This document contains no calculations or measurements, only machine-learned estimates of what each named method would give. Some random noise has been added.

Turning to sulfur substituting for Ge at the plane of contact between Gd3Si5 and Ge (110) (remark: an idealized interface), the ML-estimated r2SCAN meta-GGA minimum segregation energy (interface minus semiconductor interior, at the most favourable site) amounts to -4.72 eV.
With ML-estimated r2SCAN meta-GGA, the relaxed separation energy per unit area for TiAl (101) bonded to HfO2 (-111) (baddeleyite type) with 10.7 atoms of boron per square nanometre in between (remark: not checked against measurements) is about 1.5 J m-2.
Modelling the Ni (001)/ZrO2 (101) (tetragonal zirconia type) interface after the addition of fluorine impurities at 4.4e14 cm⁻² (remark: this method failed a lab check: a work of adhesion's change between two substrates) with ML-estimated r2SCAN+rVV10, one finds that the work of separation (relaxed, with the impurity staying on whichever surface gives the lower energy) is about 1.1 J m-2.
Question: For the Pb (111)/Nb-terminated aluminium diboride-structured NbB2 (0001) interface after the addition of zirconium at a coverage of 1.14 ML (remark: not checked against measurements), what is the interfacial work of separation (both surfaces relaxed, impurity retained by the one that binds it more strongly) in ML-estimated r2SCAN meta-GGA? Answer: 1.9 J m-2.
The interfacial work of separation obtained with ML-estimated r2SCAN meta-GGA for a film of W (110) on rock salt-structured CaO (110) with boron impurities at 1.2e15 cm⁻² at the interface (remark: not checked against measurements) is 2.48 J m-2.
Method: ML-estimated HSE06 hybrid DFT; property: association energy (positive = bound) for neutral pair from neutral constituents; structure: the Sb-Pt pair (Sb_Ge–Pt_Ge) in zinc-blende SiGe (ordered alloy phase); value: 1.3 eV.
With the ML-estimated r2SCAN meta-GGA functional, the dopant segregation energy for the Pt/Si (100) heterointerface hosting a single chlorine interstitial (remark: an idealized interface) works out to -3.3 eV.
Note that the ML-estimated r2SCAN+rVV10 work of adhesion (energy per area to part the interface into relaxed surfaces, leaving the impurity where the energy is lower) for the Al (001)/molybdenum disilicide-structured MoSi2 (001) interface with hydrogen at a coverage of 2/3 ML (remark: this method has passed no lab check, and failed one on pairs that react) is 1.8 J m-2.
Modelling a film of Cu (111) on anti-CdI2-structured Ta2C (01-12) with carbon at 8.8 atoms per nm² at the interface (remark: this method has passed no lab check, and failed one on pairs that react) with ML-estimated r2SCAN+rVV10, one finds that the relaxed work of adhesion is 2.3 J m-2.
The value we adopt for the ML-estimated HSE06 hybrid DFT trapping energy (energy released when the neutral cluster binds one more neutral interstitial) of the In2V cluster in diamond cubic Si with the Mn_i defect attached is 2.3 eV.
Checked the ML-estimated r2SCAN meta-GGA best-site segregation energy for an extra manganese atom between lattice sites at the interface between Gd3Si5 and SiGe (100) (remark: an idealized interface) and got -2.7 eV.
Using ML-estimated r2SCAN meta-GGA, we find that the segregation energy (dopant energy at the best interface site minus that inside the semiconductor) for the RhSi/Si (100) heterointerface hosting the selenium-on-Si substitution (remark: an idealized interface) is -1.99 eV.
Our ML-estimated r2SCAN meta-GGA estimate of the segregation energy per dopant atom for the VN/Si (100) heterointerface hosting sulfur at an interstitial site (remark: an idealized interface) is -1.54 eV.
